# Estimates from a network trained on simulations for materials that may not exist

[ML-DFT-r2SCAN] MnBiO₄ (space group I4₁/amd), for T = 300 K: phonon thermal conductivity of the isotopically pure crystal = 2.59 W m⁻¹ K⁻¹
[ML-DFT-r2SCAN] In₂HgTe₂Se₂ (space group P1), temperature: 300: direction-averaged phonon thermal conductivity of the isotopically pure crystal at 300 K from the Boltzmann transport equation with r2SCAN = 1.18 W m⁻¹ K⁻¹
[ML-DFT-r2SCAN] ScZrSbO₆ (space group P3̄1c), for T = 300 K: phonon thermal conductivity of the isotopically pure crystal = 8.7 W m⁻¹ K⁻¹
[ML-DFT-r2SCAN] lithium hydrazinium tetrafluoroberyllate (space group Pna2₁), temperature: 300: direction-averaged phonon thermal conductivity of the isotopically pure crystal at 300 K from the Boltzmann transport equation with r2SCAN = 1.65 W m⁻¹ K⁻¹
[ML-r2SCAN+rVV10] Cd₂SeS (space group Cm): direction-averaged phonon thermal conductivity of the isotopically pure crystal at 300 K from the Boltzmann transport equation with r2SCAN = 5.8 W m⁻¹ K⁻¹
[ML-r2SCAN+U] BaCrTi(PO4)3 (space group R3c), at 300 K: phonon thermal conductivity of the isotopically pure crystal = 2.25 W m⁻¹ K⁻¹
[ML-DFT-r2SCAN] perovskite calcium hafnium sulfide, for T = 300 K: phonon thermal conductivity of the isotopically pure crystal = 2.47 W m⁻¹ K⁻¹
[ML-DFT-r2SCAN] CuAsF5 (space group Pnna), at 300 K: phonon thermal conductivity of the isotopically pure crystal = 1.13 W m⁻¹ K⁻¹
[ML-r2SCAN+rVV10] Mg2AsI (space group R-3m), at 300 K: phonon thermal conductivity of the isotopically pure crystal = 2.11 W m⁻¹ K⁻¹
[ML-DFT-r2SCAN] Sm2P2Se (space group C2/c), at 300 K: phonon thermal conductivity of the isotopically pure crystal = 4.4 W m⁻¹ K⁻¹
[ML-r2SCAN+rVV10] InAsS₃ (space group Cmc2₁), for T = 300 K: phonon thermal conductivity of the isotopically pure crystal = 2.14 W m⁻¹ K⁻¹
[ML-DFT-r2SCAN] La2SnF8 (space group C2/m), at 300 K: phonon thermal conductivity of the isotopically pure crystal = 1.37 W m⁻¹ K⁻¹